Machine-learning estimates, not calculations

wurtzite AlN, Si-on-N substitution as a nearest neighbour of the La_Al substitutional defect; estimated HSE06 (remark: shallow levels aren't counted); ε(0/-1) above the valence band maximum 2.93 eV
wurtzite GaN, Be substituting for Ga paired with K on the Ga site; ML-predicted HSE06; complex binding energy, Be_Ga(-1) + K_Ga(0) → Be_Ga–K_Ga(-1) 1.04 eV
HfZrO4 [Pc], single C atom replacing Zr paired with a single W atom replacing Zr at nearest-neighbour distance, an ordered alloy; ML-HSE06; defect-pair binding energy for C_Zr(-2) + W_Zr(-1) → C_Zr–W_Zr(-3) 0.61 eV
4H-SiC [P63mc], vacancy of Si next to interstitial Co; ML-HSE06; complex binding energy with E_F at the conduction band's bottom 3.66 eV
diamond cubic Si [Fd-3m], P on the Si site next to Pd replacing a Si atom; ML-HSE06 (remark: shallow levels aren't counted); +1/0 thermodynamic level (from VBM) 0.55 eV
monoclinic ZrO2, gallium in place of one zirconium atom next to a V_Zr vacancy; estimated HSE06 (remark: shallow levels aren't counted); transition level for +1/0 relative to the VBM 0.7 eV
monoclinic HfO2, interstitial O atom next to the Ni_i defect; surrogate HSE06; stabilization energy of the pair in Ni_i(+1) + O_i(-2) → Ni_i–O_i(-1) 0.97 eV
sapphire (Al2O3), F on O's site next to Se on O's site; surrogate HSE06; pair binding energy at total charge +1 0.29 eV
zinc-blende GaAs, As_Ga-Sr_Ga pair; surrogate HSE06; charge-neutral pair binding energy 1.25 eV